Estimated by a model fitted to DFT

formula, space group, case, functional, remark, result
bulk 2H-WSe2, -, La at a site normally held by W with one Sc atom in place of a host W atom as its nearest neighbour, ML-HSE06, -, binding energy (positive if they attract) (La_W(0) + Sc_W(-1) → La_W–Sc_W(-1)) 0.81 eV
fluorite CaF2, -, Sb on Ca's site next to interstitial Cl, surrogate HSE06, shallow levels aren't counted, location of ε(+2/+1) above the valence band edge 1.9 eV
InGaZnO4, P2/m, "migration of interstitial B, ordered crystalline, charge +1", ML-estimated r2SCAN, -, hopping barrier for long-range diffusion 1.27 eV
monoclinic Ga2O3, -, N replacing an O atom next to interstitial F, ML-HSE06, shallow levels aren't counted, transition level below conduction band (-1/-2) 1.25 eV